A fitted model's guesses for real and hypothetical materials.

[ML-HSE06] ordered Hg0.5Cd0.5S [Pmn21, #31], Cd interstitial (Cd_i) (remark: further charges may be stable): transition level above valence band (+1/0) = 1.25 eV
[ML-r2SCAN] Ga3FePd3Rh(310) surface [Im-3m, #229]: work function = 4.53 eV
[ML-r²SCAN and r²SCAN+rVV10] AgBOSe [I212121, #24]: static dielectric constant = 10.6
[ML-r²SCAN+rVV10] NaAsP2S6 [P-31m, #162]: estimated band gap = 2.04 eV
[ML-r2SCAN] Ca6Hf3Sc2Mo9N16 [Amm2, #38]: shear modulus = 141 GPa
[ML-r²SCAN+rVV10] RbIBr4 [C2/c, #15]: hole mass = 4.6 m_e
[ML-HSE06] CaMg2N2 [P-3m1, #164], missing N atom (VN) (remark: further charges may be stable): transition level above valence band (+1/0) = 3.23 eV
[an ML model of a dielectric-dependent hybrid with spin–orbit coupling] La0.5Bi0.5ScO3/BaHf0.75Ti0.25O3 heterojunction, pseudomorphic on Ba0.5Pb0.5TiO3(001) (remark: this method failed a lab check): hole barrier from the first layer into the second = 1.19 eV
[ML-r2SCAN] HfZnCdO4 [C2/m]: static dielectric constant = 15.5
[ML-r²SCAN+rVV10 with HSE06 band edges] KF(100) [Fm-3m]/B6As(01-12) [R-3m] heterostructure: valence offset (film less substrate) = -2.65 eV
[ML-r²SCAN+rVV10] CaSi2H2Cl2 [R-3m, #166], temperature: 300: mean lattice thermal conductivity with one isotope of each element at 300 K by the Boltzmann equation in r2SCAN = 6.5 W/(m K)
[ML-r2SCAN] TaTiNSb [P-6m2, #187]: plasma frequency = 5.20 eV
[ML-HSE06] RbOH·H2O [Cmc21, #36], Pb-on-O substitution (PbO) (remark: further charges may be stable): transition level above valence band (+1/0) = 3.62 eV
[ML-r²SCAN+rVV10] As2S5 [C2/m, #12], calculated at 300 K: isotopically pure lattice thermal conductivity = 1.52 W/(m K)
[an ML model of a dielectric-dependent hybrid with spin–orbit coupling] PbTiO3/PbSnO3 heterojunction, pseudomorphic on AgTaO3(001) (remark: this method failed a lab check): electron barrier from the first layer into the second = 0.24 eV
[ML-r2SCAN] K2OsO2Cl4 [I4/mmm, #139], one chlorine and one potassium atom with their lattice sites swapped, charge: 0: energy to exchange two nearby atoms = 3.13 eV